Crystal, Space group, Theory, Estimated energy gap [eV]
P₂Al₃SeI₉, #1, ML-DFT-HSE06, 2.76
Eu₂Cr₃(HPO₄)₂(PO₄)₂, #14, ML-DFT-HSE06, 2.33
Ca₄PtO₆, #167, ML-DD-RSH-CAM with spin-orbit coupling, 5.47
Ba₆PdSe₅, #139, ML-DFT-HSE06, 1.92
Ba₅Ce₅As₄P₆, #2, ML-DFT-HSE06, 1.07
Na₂TlInO₄, #10, ML-DFT-HSE06, 2.28
Th₃SnGe₂Se₉, #43, ML-DFT-HSE06, 1.40
CsSrVS₄, #11, ML-DFT-HSE06, 2.51
BaY2ReRhH12, R3m, ML-DFT-HSE06, 2.23
ZnBeGeSiN₄, #82, ML-DFT-HSE06, 4.54
Mg₃In₈Si₄NiN₁₆, #11, ML-DFT-HSE06, 1.90
Ba₃AsN, #194, ML-DD-r2SCANH with spin-orbit coupling, 1.46